Estimates for ideal, clean interfaces

formula; functional; W_sep [J m-2]
CsCl-type TiRe (110) on a rhombohedral Ni3S2 (21-31) substrate; ML-r²SCAN+rVV10; 3.34
monoclinic TaSe3 (10-2) on a W5Si3-type V5Si3 (101) substrate; ML-r²SCAN+rVV10; 2.15